Learned estimates of DFT results for real and hypothetical materials

Formula  Functional  Remark  Ideal work of separation with unrelaxed surfaces [J/m²]
a-ZrO2 covered by crystalline Mo3AlC4, with 4.5 O/nm² at the interface  ML-DFT-r2SCAN  a learned potential made the glass  3.47
crystalline Sr on amorphous Al2O3 with 2 O/nm² between them  ML-DFT-r2SCAN  a learned potential made the glass  2.68
Be3W on amorphous ZrO2  ML-DFT-r2SCAN  a learned potential made the glass  3.41
a-ZrO2 covered by crystalline W3ZrC4  ML-DFT-r2SCAN  a learned potential made the glass  1.95
a-HfO2 covered by crystalline Mo3VC4, with 7 O/nm² at the interface  ML-DFT-r2SCAN  a learned potential made the glass  2.72
largely disordered Pt3Sc on amorphous SiO2  ML-DFT-r2SCAN  a learned potential made the glass  1.66
a-HfO2 covered by crystalline Lu, with 7 O/nm² at the interface  ML-DFT-r2SCAN  a learned potential made the glass  4.30
a-Al2O3 covered by BaCd  ML-DFT-r2SCAN  a learned potential made the glass  1.99